Estimated by a model fitted to DFT

Ba<sub>3</sub>SnO(100) on top of BaMoO<sub>3</sub>(110)
functional: estimated r2SCAN+rVV10
work of separation: 1.33 J/m²

LaMg(100) on top of V<sub>3</sub>B<sub>2</sub>(110)
functional: estimated r2SCAN+rVV10
work of separation: 3.09 J/m²

CuS<sub>2</sub>(100) on top of Pt(100)
functional: estimated r2SCAN+rVV10
work of separation: 2.15 J/m²

hexagonal BN(0001) on top of ZnTiO<sub>3</sub>(0001)
functional: estimated r2SCAN+rVV10
work of separation: 0.51 J/m²